We used a machine-learned model to estimate what the named method would give for every value below; these are not calculations or measurements. Some random noise has been added.

For the binding energy (energy released when two neutral defects form a neutral pair) for a complex of F at a site normally held by Si and an extra vanadium atom between lattice sites at nearest-neighbour separation in SiGe, ordered as zinc blende (the real alloy is random), the ML-HSE06 value is 2.2 eV.
For the overall cluster binding energy (all species neutral, positive when more stable than the fully separated parts) of a monovacancy with three In and one B substituted in its first shell in Ge (Fd-3m), ML-HSE06 yields about 2.89 eV.
Within ML-r2SCAN, the film-substrate work of separation (including relaxation, with the impurity remaining on the surface where it is more stable) for an overlayer of TiN(001) on Mo5Si3(101) (W5Si3 structure) with 1.3e15 atoms/cm² of Cl at the buried interface (remark: not checked against measurements) comes to 1.8 J/m2.
When the Hf5Si3 (Mn5Si3 type)/Ge(001) heterointerface hosting the W interstitial (remark: an idealized interface) is treated with ML-r2SCAN, the best-site segregation energy is -2.7 eV.
Modelling Sn at a site normally held by Si at an interface site in the VRh3/Si(111) stack (remark: an idealized interface) with ML-r2SCAN, one finds that the segregation energy (dopant energy at the best interface site minus that inside the semiconductor) is -0.1 eV.
Our ML-r2SCAN estimate of the dopant segregation energy (best interface site relative to the semiconductor interior, negative if the interface is preferred) for an extra C atom between lattice sites at an interface site in the Ta/SiGe(110) stack (remark: an idealized interface) is -2.8 eV.
According to ML-r2SCAN, the relaxed separation energy per unit area for Cd(0001) bonded to TiO2-ended cubic perovskite-type BaTiO3(001) with B at an areal density of 10.5 nm^-2 in between (remark: not checked against measurements) equals about 1.2 J/m².
In the case of Sn(100) on ζ-Fe2N-type W2C(111) with 4.1 atoms/nm² of O where the two meet (remark: not checked against measurements), the work of separation from ML-r2SCAN is 1.0 J/m².
Note on a cluster of one C and one Sn substituted next to a vacancy in Ge (Fd-3m): total binding energy (fully separated minus clustered, neutral charge states throughout) with ML-HSE06 is 0.9 eV.
The ML-HSE06 data give the stepwise interstitial binding energy for an interstitial Ni atom bound to a dopant-vacancy complex of composition B4V in Ge (Fd-3m) (remark: all defects neutral) as 1.8 eV.
This section concerns the Pt(111)/YOF(0001) (rhombohedral oxyfluoride structure) interface after the addition of H at a dose of 8.1e14 cm^-2 (remark: this method failed a lab check: a work of adhesion's change between two substrates), whose work of separation after relaxation in ML-r2SCAN+rVV10 is about 0.4 J/m2.
The short answer is that the ML-HSE06 binding energy (drop in energy from two distant neutral defects to one neutral pair) for the first-neighbour pair formed by a single Sn vacancy and the B-on-Sn substitution in rutile SnO2 is about 0.41 eV.
For the pairing energy (isolated neutral defects minus neutral pair, positive if bound) for the first-neighbour pair formed by Ga at a site normally held by Ge and substitutional Cr on the Ge site in GeO2 (P3121), the ML-HSE06 value is about 2.5 eV.
Next is interstitial Ag at the interface of Si(001) with an overlayer of Er (remark: an idealized interface), where ML-r2SCAN puts the segregation energy per dopant atom at -2.9 eV.
Within ML-HSE06, the defect-pair binding energy (all species neutral, positive for attraction) for substitutional Ag on the Si site directly beside the Zr_Si substitutional defect in SiO2 comes to about 0.2 eV.
For Au occupying one Y site paired with an interstitial Au atom at nearest-neighbour distance in Y2O3, we find the ML-HSE06 neutral-pair binding energy (positive when the pair is more stable than its separate neutral parts) to be about 3.3 eV.
In this work, the relaxed adhesion energy (work per area to split the interface, minimized over which surface keeps the impurity) for V(110) deposited over N at an areal density of 5.3 nm^-2 on Hf-ended orthorhombic perovskite-type SrHfO3(101) (remark: not checked against measurements) at the ML-r2SCAN level is 1.4 J/m².
Q: What is the ML-HSE06 defect-pair binding energy for the nearest-neighbour configuration of the Ag_i defect and a vacancy on the O sublattice in In2O3 (remark: all defects neutral)? A: 1.3 eV.
